Calculated results with some random noise added

* monoclinic hafnium oxide [P2₁/c], defect pair of zirconium on the hafnium site and copper at an interstitial site: approximate HSE06 association energy (Zr(Hf)⁰ + Cuᵢ⁺ ⇌ (Zr(Hf)–Cuᵢ)⁺, positive = bound) 0.53 eV
* α-quartz silica, defect pair of hafnium on the silicon site and a silicon vacancy: approximate HSE06 (remark: Hf_Si–v_Si can rearrange into a lower defect) association energy (neutral pair from neutral constituents, positive = bound) 2.74 eV
* 4H-silicon carbide, defect pair of nitrogen on the carbon site and hydrogen at an interstitial site: approximate HSE06 association energy (N(C)⁺ + Hᵢ⁺ ⇌ (N(C)–Hᵢ)²⁺, positive = bound) -0.5 eV
* wurtzite aluminum nitride, defect pair of calcium on the aluminum site and scandium on the aluminum site: approximate HSE06 association energy (Ca(Al)⁻ + Sc(Al)⁰ ⇌ (Ca(Al)–Sc(Al))⁻, positive = bound) -0.65 eV